Calculated results with some random noise added

We ran approximate DFT-HSE06 on the complex formed by interstitial N and As at the Si position in 4H-SiC in P6<sub>3</sub>mc (remark: N_i can rearrange into a lower defect) and found that its E<sub>bind</sub> for neutral defects (positive means attraction) is 1.79 eV.